Surrogate-model predictions

Within surrogate HSE06, the B_C-Se_C pair in C (Fd-3m) is found to have a binding energy (positive if they attract) (B_C(-1) + Se_C(+2) → B_C–Se_C(+1)) of 2.94 eV. An extra Ni atom between lattice sites with the Pd-on-Si substitution as its nearest neighbour in silicon was studied in surrogate HSE06, where its neutral complex dissociation energy equals 0.5 eV. Within estimated HSE06, B on Al's site next to Fe on Al's site in wurtzite AlN is found to have an association energy for B_Al(+1) + Fe_Al(0) → B_Al–Fe_Al(+1) of 0.32 eV. Lu substituting for Hf in the first coordination shell of the Fe interstitial in monoclinic HfO2 (P21/c) was studied in surrogate HSE06, where its binding energy evaluated at the host's own trapped hole's level equals 0.71 eV.